Properties predicted by machine learning for real and hypothetical materials (not first-principles results).

A Va(H) center in C8H9NO6 [Pc, #7] (at the defect's most favorable μ limit) was studied in ML-r2SCAN with HSE06 band edges (remark: further charges may be stable), where its formation energy for EF in the middle of the band gap equals 1.50 eV.
Within ML-r2SCAN with HSE06's shift, non-crystalline Ge19Si22S59 (remark: a learned potential made the glass; this method failed a lab check) is found to have an estimated Tauc gap of 2.08 eV.
Na2O8S2Sr [Cc, #9] was studied in ML-r²SCAN (remark: without LO-TO splitting), where its maximum zone-center phonon frequency (no LO-TO splitting) equals 1190 cm⁻¹.
Within ML-r²SCAN, the B4CdO7 (120) surface [Pmn21, #31] is found to have a valence band maximum below the vacuum level of 6.98 eV.
Within ML-r²SCAN, Al2N4W [R-3, #148] (remark: without LO-TO splitting) is found to have a maximum zone-center phonon frequency (no LO-TO splitting) of 1035 cm⁻¹.
non-crystalline Ge8Te73Se19 was studied in ML-r2SCAN+rVV10 (remark: a learned potential made the glass), where its per-atom formation energy equals 0.07 eV per atom.
Within an ML model of a dielectric-dependent hybrid + spin-orbit coupling, the β-Al1.25In0.25Ga0.5O3/β-(Al0.125Ga0.875)2O3 interface, (−201) orientation, at the in-plane lattice constant of β-In0.25Ga1.75O3 (remark: this method failed a lab check) is found to have a valence-band edge of β-Al1.25In0.25Ga0.5O3 above that of β-Al0.25Ga1.75O3 of -0.14 eV.
Within ML-HSE06, Li on Zn's site in Zn2WO4 [C2/c] (remark: further charges may be stable) is found to have a transition level ε(0/−1) measured from the VBM of 0.79 eV.
AgGaLaLi [F-43m, #216] was studied in ML-r²SCAN, where its estimated VBM–CBM gap equals 0.00 eV.
non-crystalline (SiO2)0.403(Al2O3)0.188(B2O3)0.154(GeO2)0.255 was studied in ML-r²SCAN (remark: a learned potential made the glass), where its static dielectric constant equals 5.01.
Na migration by the vacancy mechanism in Na4Mn20Br33Cl11 [P63/m] (charge: 1, path: the easiest) was studied in ML-r2SCAN+rVV10 on a learned potential's paths, where its migration energy equals 0.63 eV.
TaC(100) (Fm-3m) on a RbCl(100) (Fm-3m) substrate was studied in ML-r2SCAN+rVV10 (remark: this method failed a lab check), where its interfacial work of separation equals 0.40 J/m2.
the tetragonal molybdenum monoboride (112) surface was studied in ML-RPBE, where its energy of adsorption of OH (GGA-RPBE) equals -0.32 eV.
Within ML-r2SCAN+U, Ag2O19P4Sn3Ti2 [P-1, #2] is found to have a hole effective mass mh* of 5.4 m₀.
Within ML-r²SCAN, In4Ga2Pt3Rh3 [Imma] is found to have a modulus of rigidity of 56 GPa.
Within ML-HSE06, LiNaPaS3 [P21/m, #11] is found to have an estimated VBM–CBM gap of 2.09 eV.
BaHf0.25Ti0.75O3/KNbO3 on SrTiO3(001) was studied in an ML model of a dielectric-dependent hybrid + spin-orbit coupling (remark: this method failed a lab check), where its conduction-band edge of KNbO3 above that of BaHf0.25Ti0.75O3 equals -0.57 eV.
Within ML-r2SCAN+rVV10, non-crystalline (Na2O)0.55(SnO2)0.248(ZrO2)0.202 (remark: a learned potential made the glass) is found to have an elastic modulus of 57 GPa.
KNdS2(0001) (R-3m) grown on CaAgAs(0001) (P-62m), lattice match 2 was studied in ML-r2SCAN+rVV10 with HSE06 band edges (remark: 4f levels left out), where its valence-band edge of KNdS2 above that of CaAgAs equals -3.00 eV.
Within ML-r2SCAN with HSE06's shift, non-crystalline Sr39Nb31Se30 (remark: a learned potential made the glass; this method failed a lab check) is found to have an estimated Tauc gap of 2.17 eV.
Within ML-r2SCAN+rVV10, two-layer WSCl (remark: this method failed a lab check) is found to have a work of adhesion of 0.294 J/m2.
Tb0.9Al0.1O1.09N0.27/monolayer MoTe2 was studied in ML-r2SCAN with hybrid band edges (remark: a learned potential made the glass; this method failed a lab check; 4f levels left out), where its conduction-band edge of Tb0.9Al0.1O1.09N0.27 above that of MoTe2 equals 2.42 eV.
Within ML-r²SCAN, B2C2Hf2UW2 [P31m, #157] is found to have a ΔEf of -0.60 eV per atom.
Within ML-r2SCAN+rVV10, non-crystalline Ga49Te32S19 (remark: a learned potential made the glass) is found to have an elastic modulus of 42.1 GPa.
Within ML-r²SCAN, Nb2Se [P21, #4] (remark: without LO-TO splitting) is found to have a maximum zone-center phonon frequency (no LO-TO splitting) of 275 cm⁻¹.
the GaPtSr (100) surface [C2/m, #12] was studied in ML-r²SCAN, where its WF equals 2.40 eV.
Li2Ni2O12S3 [Cc, #9] was studied in ML-r2SCAN+U, where its bulk modulus B0 equals 71 GPa.
Within ML-r2SCAN with HSE06's shift, non-crystalline (Ga2O3)0.29(BaO)0.49(SiO2)0.219 (remark: a learned potential made the glass; this method failed a lab check) is found to have an estimated Tauc gap of 4.39 eV.
Within ML-r²SCAN, the CoIrMgTa (100) surface [Amm2, #38] is found to have a WF of 4.16 eV.
The (001) surface of Y7BiN7 [P4/mmm] was studied in ML-r²SCAN, where its WF equals 4.15 eV.
TiAl(101)/Ga2O3(0001) (corundum type) was studied in ML-r2SCAN+rVV10 with HSE06 band edges, where its Ec − EF at the interface equals 0.61 eV.
Within ML-r2SCAN+rVV10, Mg2Sn(110) (Fm-3m) on a RbGeI3(110) (Pm-3m) substrate (remark: this method failed a lab check) is found to have an interfacial work of separation of 0.61 J/m2.